Formula  Space group  Case  Functional  Migration energy ΔEm [eV]
zincblende thallium antimonide  -  Tl vacancy hopping, ion charge: 3, path: the easiest  ML-r2SCAN+rVV10 on a learned potential's paths  1.00
MgB2N2  R-3m  B vacancy hopping, ion charge: 3, path: the easiest  ML-r2SCAN on a learned potential's paths  2.43
Mn3Ga  P6322  Ga migration by the interstitial mechanism, path: the easiest  ML-r2SCAN on a learned potential's paths  0.51
Mg (magnesium)  I41/amd  Mg vacancy hopping, path: the easiest  ML-r2SCAN on a learned potential's paths  0.33
ordered AlSb0.125As0.875  F-43m  Al vacancy hopping, ion charge: 3, path: the easiest  ML-HSE06 on a learned potential's paths  1.96
CaAgSI  Pmma  Ag vacancy hopping, ion charge: 1, path: the easiest  ML-HSE06 on a learned potential's paths  0.28
InMgSc3  Cmcm  diffusion of interstitial Sc, path: the easiest  ML-r2SCAN on a learned potential's paths  0.31
Sb2Se3 (antimony selenide)  P21/c  diffusion of interstitial Se, path: the easiest  ML-r2SCAN on a learned potential's paths  0.44
Mg4Cu4PdPt3O16  R-3c  O migration by the vacancy mechanism, charge: -2, path: the easiest  ML-HSE06 on a learned potential's paths  1.33
ZnSi2O5  P-1  Zn vacancy hopping, ion charge: 2, path: the easiest  ML-r2SCAN on a learned potential's paths  1.42
SnMnCo2  P4/m  diffusion of interstitial Sn, path: the easiest  ML-r2SCAN on a learned potential's paths  0.53
Ba  Fd-3m  Ba migration by the vacancy mechanism, path: the easiest  ML-r2SCAN on a learned potential's paths  0.35
Ba4CeO6  R-3c  Ba migration by the vacancy mechanism, charge: 2, path: the easiest  ML-r2SCAN on a learned potential's paths  1.40
Sc2Ba2O5  P21/c  Ba vacancy hopping, ion charge: 2, path: the easiest  ML-r2SCAN on a learned potential's paths  1.29
Au13Rh2CrBe9  I-42m  diffusion of interstitial Au, path: the easiest  ML-r2SCAN on a learned potential's paths  0.18
Y3ScO6  Ia-3  O migration by the vacancy mechanism, charge: -2, path: the easiest  ML-HSE06 on a learned potential's paths  0.87
ordered Na0.8Li1.2Hf0.5Ti0.5O3  C2/m  Hf vacancy hopping, ion charge: 2, path: the easiest  ML-HSE06 on a learned potential's paths  2.40
Zn2Ba3O5  Pbca  O vacancy hopping, ion charge: -2, path: the easiest  ML-r2SCAN on a learned potential's paths  0.63
Ir16Co8Ti3  P-6m2  Ir vacancy hopping, path: the easiest  ML-r2SCAN on a learned potential's paths  2.11
YNiAg2F7  Imm2  Ag vacancy hopping, ion charge: 1, path: the easiest  ML-HSE06 on a learned potential's paths  0.13
GaLa3OS5  Pnma  O vacancy hopping, ion charge: -2, path: the easiest  ML-r2SCAN on a learned potential's paths  1.21
LaCo2Zn3  P6/mmm  Co migration by the vacancy mechanism, path: the easiest  ML-r2SCAN on a learned potential's paths  1.24
ordered InSb0.875P0.125  F-43m  In vacancy hopping, ion charge: 3, path: the easiest  ML-r2SCAN+rVV10 on a learned potential's paths  1.47
Sc  P63/mmc  Sc migration by the vacancy mechanism, path: the easiest  ML-r2SCAN on a learned potential's paths  0.61
RhLa3O6  Ia-3  diffusion of interstitial La, ion charge: 3, path: the easiest  ML-HSE06 on a learned potential's paths  1.12
MgO  P63mc  Mg migration by the vacancy mechanism, charge: 2, path: the easiest  ML-r2SCAN on a learned potential's paths  1.23
WTi5O13  P-1  diffusion of interstitial O, ion charge: 2, path: the easiest  ML-r2SCAN on a learned potential's paths  1.00
Y15MoRu6Rh2  P-1  Rh migration by the interstitial mechanism, path: the easiest  ML-r2SCAN on a learned potential's paths  0.88
Ti4U7MgC8  P4/mmm  C vacancy hopping, path: the easiest  ML-r2SCAN on a learned potential's paths  2.64
Be7CdSe8  F-43m  Be vacancy hopping, ion charge: 2, path: the easiest  ML-HSE06 on a learned potential's paths  1.34
FeRu8Pt7  Pmmm  Fe migration by the interstitial mechanism, path: the easiest  ML-r2SCAN on a learned potential's paths  1.03
RhMnF6  R-3  F vacancy hopping, ion charge: -1, path: the easiest  ML-HSE06 on a learned potential's paths  0.74